Neural-network predictions for possibly hypothetical materials (not first-principles results)

[ML-r2SCAN+rVV10] CsSrTaS4 [P21/m]: hole density of states mass = 3.36 m_e
[ML-r2SCAN+rVV10] F5H2NSe [P21]: hole density of states mass = 11.1 m_e